Machine-learning estimates, not calculations

Task: estimate the ML-predicted HSE06 result for S on the O site paired with a O vacancy with charge -2 in hexagonal La2O3.
Answer: long-range migration barrier 2.96 eV

Task: estimate the ML-estimated HSE06 result for Ba_int with charge +2 in Si (Fd-3m) (diamond-cubic).
Answer: activation energy for migration 1.43 eV

Task: estimate the surrogate r2SCAN result for W(Si) diffusing via V(Si) in TiSi2 (C54).
Answer: migration enthalpy 1.73 eV

Task: estimate the surrogate r2SCAN result for W(i) [+3] in GeO2 (P3121) (α-quartz).
Answer: migration barrier 1.46 eV

Q: What does ML-predicted r2SCAN give for migration of interstitial Ag in MgO (Fm-3m) (rock-salt, charge +2)?
A: The rate-limiting migration barrier is 1.02 eV.

Task: estimate the ML-r2SCAN result for interstitial Pd carrying total charge +2 in β-Ga2O3.
Answer: activation energy for migration 0.84 eV

Q: What does ML-estimated r2SCAN give for Ti atom at an interstitial site in charge state +1 in Y2O3 (bixbyite)?
A: The long-range migration barrier is 1.9 eV.

Q: What does ML-HSE06 give for migration of interstitial W in SiC (P63mc) (4H, charge +2)?
A: The energy barrier for diffusion (excluding formation) is 2.87 eV.

Q: What does ML-estimated HSE06 give for Co interstitial in charge state +2 in zinc-blende GaP?
A: The diffusion barrier is 0.81 eV.

Task: estimate the surrogate r2SCAN result for the -1 state of Fe_Al bound to a nearest-neighbour Al vacancy in α-Al2O3.
Answer: long-range migration barrier 2.71 eV

Q: What does ML-estimated HSE06 give for the +1 state of Br_Ge + V_Ge complex in Ge (diamond-cubic)?
A: The migration enthalpy is 1.65 eV.

Q: What does ML-predicted HSE06 give for Mn_i in the +3 charge state in GaN (P63mc) (wurtzite)?
A: The rate-limiting migration barrier is 1.38 eV.